{"formula": "amorphous As3Se87S10 (at.%)", "xc": "ML-r2SCAN+rVV10", "remark": "a learned potential made the glass", "density [g cm⁻³]": 3.99}
{"formula": "Mg2 O12 Zr5", "sg": "P1, triclinic", "xc": "ML-r2SCAN and HSE06", "static εr": 20.3}
{"formula": "Mn4VCr2AsO12", "sg": "C2/m", "xc": "ML-r2SCAN+U", "enthalpy of formation [eV atom⁻¹]": -2.13}
{"formula": "Ca3 Fe2 Mn3 S8", "sg": "C2/m, monoclinic", "xc": "ML-r2SCAN+rVV10", "remark": "without LO-TO splitting", "maximum zone-center phonon frequency (no LO-TO splitting) [cm-1]": 348}
{"formula": "amorphous TiO2-ZrO2 (molar ratio 87:13)", "xc": "ML-r2SCAN with HSE06's shift", "remark": "a learned potential made the glass; this method failed a lab check", "estimated Tauc band gap [eV]": 4.03}
{"formula": "ordered ZnS0.8Se0.2", "sg": "P3m1, trigonal", "case": "v_{Se}[0] defect, Se-rich conditions", "xc": "ML-r2SCAN+rVV10", "defect formation energy [eV]": 3.52}
{"formula": "O4 P2 Zn1", "sg": "Fd-3m, cubic", "case": "(311) face", "xc": "ML-RPBE", "S adsorption energy (RPBE) [eV]": 0.04}
{"formula": "cadmium orthovanadate", "sg": "Pmc21, orthorhombic", "xc": "ML-r2SCAN", "remark": "without LO-TO splitting", "maximum zone-center phonon frequency (no LO-TO splitting) [cm-1]": 910}
{"formula": "monolayer arsenene on W(110)", "xc": "ML-r2SCAN+rVV10", "energy per unit area to separate the interface into unrelaxed slabs [J m⁻²]": 2.21}
{"formula": "amorphous Ge10Sb28Se11S51 (at.%)", "xc": "ML-r2SCAN with HSE06's shift", "remark": "a learned potential made the glass; this method failed a lab check", "estimated Tauc band gap [eV]": 1.94}
{"formula": "Mg4O3Se", "sg": "I-42m", "case": "(110) surface", "xc": "ML-r2SCAN+rVV10", "specific surface energy [J m⁻²]": 1.16}
{"formula": "C8H12CuN6O4", "sg": "P-1, triclinic", "xc": "ML-r2SCAN+rVV10", "me* [m_0]": 27.5}
{"formula": "amorphous Ca8Sb37Se55 (at.%)", "xc": "ML-r2SCAN", "remark": "a learned potential made the glass", "εs": 26.7}
{"formula": "C6H8FeN8O2S2", "sg": "C2/c, monoclinic", "case": "Lu_{Fe} defect", "xc": "ML-r2SCAN with HSE06 band edges", "remark": "further charges may be stable", "(-/0) thermodynamic transition level above the valence band edge [eV]": 2.45}
{"formula": "Nb3Rh2Ga3", "sg": "P63/mcm", "xc": "ML-r2SCAN", "ωp [eV]": 2.59}
{"formula": "IrAs3", "sg": "Im-3", "case": "Ge on As's site", "xc": "ML-DD-RSH-CAM", "remark": "further charges may be stable", "(-/0) thermodynamic transition level above the valence band edge [eV]": 0.00}
{"formula": "As1 Sc2 Te1", "sg": "P-6m2, hexagonal", "xc": "ML-r2SCAN", "ωp [eV]": 3.21}
{"formula": "O1 S1 Sr2", "sg": "R-3m, rhombohedral", "case": "Pr_{Sr} defect", "xc": "ML-r2SCAN+rVV10 with HSE06 band edges", "remark": "further charges may be stable; 4f levels left out", "(0/+) thermodynamic transition level above the valence band edge [eV]": 3.81}
{"formula": "amorphous Sb3Te16Se81 (at.%)", "xc": "ML-r2SCAN", "remark": "a learned potential made the glass", "εs": 13.8}
{"formula": "As8 Ge1 Rb1 Sn3", "sg": "P-1, triclinic", "case": "temperature: 300", "xc": "ML-r2SCAN+rVV10", "direction-averaged phonon thermal conductivity of the isotopically pure crystal at 300 K from the Boltzmann transport equation with r2SCAN [W/(m K)]": 1.29}
{"formula": "Ba3Hf3O6(BO3)2", "sg": "P-62m", "case": "Cl on O's site", "xc": "ML-HSE06", "remark": "further charges may be stable", "(0/+) thermodynamic transition level above the valence band edge [eV]": 5.03}
{"formula": "amorphous GeO2-TiO2-TeO2-SiO2 (molar ratio 45:26:19:10)", "xc": "ML-r2SCAN+rVV10", "remark": "a learned potential made the glass", "energy of formation ΔEf [eV atom⁻¹]": -2.12}
{"formula": "ScSe(100) on top of AlP(110)", "xc": "ML-r2SCAN+rVV10 with HSE06 band edges", "remark": "this method failed a lab check", "electron Schottky barrier [eV]": 0.64}
{"formula": "amorphous HfO2 with an AuY overlayer", "xc": "ML-r2SCAN", "remark": "a learned potential made the glass", "work per unit area to separate the interface without relaxation [J m⁻²]": 2.95}